Estimates, from a fitted model

For each compound: ML-estimated Debye temperature [K]; ML-estimated formation energy [eV/atom]
TaSe1.46Te0.54: 175 -0.78
Ca3Cu8In4 (space group P63mc): 262 -0.23
NbMg: 345 0.06
Mo5P1.5B1.5: 475 -0.43
ErOs2: 270 -0.31
Sr0.04Eu0.96Co2Si2: 334 -0.64
Ca2TeO: 265 -2.5
Ce0.97Bi0.03Fe1.91P2: 401 -1.0
AgTe2: 167 -0.05
LaFeSn3: 230 -0.45
SrZnAsF: 323 -2.0
La3ScO3: 296 -2.7
ZnAg2GeS4: 254 -0.49
MnCuP0.4As0.6: 294 -0.26
Rh0.918Ir0.162Ge: 314 -0.54
SnGe2H5: 245 0.15
NaFe2P2: 384 -0.56
Y2Co12Sb7: 338 -0.34
CaNi2Sb2: 255 -0.57
Gd2NiP8: 396 -0.79
Er4Sb2O11: 424 -3.1
Ce6CdSb15: 208 -0.80
tetragonal Ti2.22Ni2Bi0.78 (space group P42/mnm): 308 -0.39
rhombohedral MnFeO3 (space group R-3): 535 -1.9